However they are worded, all statements below give machine-learned estimates of the named method's results, not calculations or measurements. Some random noise has been added.

We consider the interface between TiAl(101) and NiSi2(111) (fluorite structure) containing 9.0 atoms of P per square nanometre (remark: not checked against measurements), for which the ML-estimated r2SCAN relaxed adhesion energy (work per area to split the interface, minimized over which surface keeps the impurity) is 1.2 J/m2.
System: a single S adatom paired with an added C atom on top of the layer at nearest-neighbour distance in monolayer MoSe2; functional: ML-estimated HSE06; pair dissociation energy (energy needed to split the neutral pair into isolated neutral defects): about 1.5 eV.
Q: What is the ML-estimated HSE06 neutral complex binding energy for the nearest-neighbour configuration of an extra Zr atom between lattice sites and interstitial Na in SiGe, ordered as zinc blende (the real alloy is random)? A: 1.29 eV.
As for Al at a site normally held by Si and the Sc interstitial in adjacent positions in the SiGe, ordered as zinc blende (the real alloy is random) lattice, the binding energy (separated minus paired, all defects neutral) with ML-estimated HSE06 comes out at 1.88 eV.
In the ML-estimated r2SCAN description of the Cr(110)/Zr-ended 211 MAX-type Zr2SnC(0001) boundary decorated with 1.2e15 F atoms per square centimetre (remark: not checked against measurements), the separation energy per unit area (after relaxation, impurity kept on the side that minimizes the energy) is 0.4 J/m².
Evaluating the segregation energy per dopant atom for the Cr interstitial sitting between the ScSn2 film and the Si(110) surface (remark: an idealized interface) with ML-estimated r2SCAN gives about -1.18 eV.
At the ML-estimated r2SCAN level, the best-site segregation energy (interface minus semiconductor interior) for the amorphous HfO1.22N0.52/SiGe(001) heterointerface hosting an interstitial Cr atom (remark: an idealized interface; a learned potential made the glass) is -0.93 eV.
In the ML-estimated HSE06 description of a single Au interstitial with a single Cu atom replacing Ge as its nearest neighbour in SiGe, the neutral-pair binding energy (positive when the pair is more stable than its separate neutral parts) is about 1.3 eV.
Estimated work of separation after relaxation for Tl(0001) in contact with FeSi-type CoSi(001) across an interface containing B at a dose of 2.1e14 cm^-2 (remark: this method has passed no lab check, and failed one on pairs that react) (ML-estimated r2SCAN+rVV10): 1.4 J/m2.
